Estimates from a network trained on simulations for known or invented materials (not first-principles results).

Ho5Sn3Te5MoAs7 (Imm2) by ML-r2SCAN+rVV10 → modulus of elasticity in shear 32.9 GPa
AuCo₃Ge₆Te₆ (R3̄, no. 148) by ML-r²SCAN → modulus of elasticity in shear 58 GPa